This document contains no calculations or measurements, only machine-learned estimates of what each named method would give. Some random noise has been added.

Evaluating the binding energy (positive if they attract) (between neutral defects) for the F-S pair (F_{As}–S_{i}) in CuAu-I ordered InGaAs2 (atomically ordered alloy) with ML-estimated HSE06 hybrid DFT gives about 2.68 eV.
The ML-estimated r2SCAN meta-GGA value of the work of separation for Co(0001)/Ta2O5(100) with a sheet density of 1.4e15 C atoms per cm² between film and substrate (remark: not checked against measurements) is 0.4 J m⁻².
The E_bind (energy cost of separating the pair) for neutral defects that ML-estimated HSE06 hybrid DFT assigns to the B-S pair (B(i)–S(i)) in hexagonal lanthanum(III) oxide (P-3m1) is 5.89 eV.
The ML-estimated r2SCAN meta-GGA number for the relaxed separation work (lower of the values for leaving the impurity on the film or on the substrate) of Cu(111) deposited over a sheet density of 1.1e15 B atoms per cm² on MgF2(100) (remark: not checked against measurements) is about 0.1 J m⁻².
Applied to an interface holding 10.3 atoms of F per square nanometre between Sn(100) and YF3(001) (remark: this method failed a lab check: a work of adhesion's change between two substrates), ML-estimated r²SCAN+rVV10 gives the separation energy per unit area (after relaxation, impurity kept on the side that minimizes the energy) as about 0.88 J m⁻².
In the ML-estimated r2SCAN meta-GGA description of a single Cu interstitial at the interface of a-Al2O3 on Si(100) (remark: an idealized interface; a learned potential made the glass), the segregation energy (minimum dopant energy over interface sites minus its energy within the semiconductor) is -0.8 eV.
The predicted binding energy of the complex (neutral pair from neutral constituents, positive if bound) for the Na_Si-S_i associate in Si, using ML-estimated HSE06 hybrid DFT, is about 2.9 eV.
ML-estimated HSE06 hybrid DFT predicts the E_bind (energy cost of separating the pair) for neutral defects for In on Si's site next to interstitial O in 4H-SiC (P63mc) to be 1.1 eV.
The ML-estimated HSE06 hybrid DFT value of the defect-pair binding energy (all species neutral, positive for attraction) for the first-neighbour pair formed by one Fe atom adsorbed on the sheet and one Au atom adsorbed on the sheet in single-layer WS2 is 2.7 eV.
Within the ML-estimated HSE06 hybrid DFT approximation, the binding energy of the complex for neutral pair from neutral constituents (positive means attraction) for a vacancy of Al next to Ru on Al's site in wurtzite AlN (P63mc) takes the value about 1.4 eV.
As for a complex of Zr in an interstitial position and S in an interstitial position in diamond-cubic germanium, the Eb (positive means attraction) for neutral defects with ML-estimated HSE06 hybrid DFT comes out at about 1.3 eV.
The ML-estimated r2SCAN meta-GGA result for the segregation energy per atom (most stable interface position minus a position inside the semiconductor) of interstitial C located at the Si(111)/NiGa boundary (remark: an idealized interface) is -2.49 eV.
Note that the ML-estimated r2SCAN meta-GGA segregation energy (energy change on moving the dopant from inside the semiconductor to its most stable interface site) for a single B interstitial at the interface between NbIr and Si(110) (remark: an idealized interface) is -3.1 eV.
The dopant segregation energy (best interface site relative to the semiconductor interior, negative if the interface is preferred) obtained with ML-estimated r2SCAN meta-GGA for P occupying one Ge site at an interface site in the Au/Ge(111) stack (remark: an idealized interface) is about -1.2 eV.
Going by ML-estimated r2SCAN meta-GGA, the interface segregation energy (lowest-energy interface site minus semiconductor bulk site) for one W atom in an interstitial position in the interfacial region of Y3Si5/SiGe(100) (remark: an idealized interface) should be -1.6 eV.
Modelling an extra Cu atom between lattice sites at the boundary between Si(100) and a film of a-Sn0.6Zn0.4O1.6 (remark: an idealized interface; a learned potential made the glass) with ML-estimated r2SCAN meta-GGA, one finds that the bulk-to-interface transfer energy (dopant energy at the best interface site minus that in the semiconductor) is -0.93 eV.
Going by ML-estimated HSE06 hybrid DFT, the defect-defect binding energy for a complex of Co occupying one Mo site and one Si atom in place of a host S atom at nearest-neighbour separation in single-layer MoS2 (remark: all defects neutral) should be 2.2 eV.
The ML-estimated r2SCAN meta-GGA data give the dopant segregation energy (best interface site relative to the semiconductor interior, negative if the interface is preferred) for a single Cu interstitial placed at the Zr5Ge3-on-Ge(110) interface (remark: an idealized interface) as -1.99 eV.
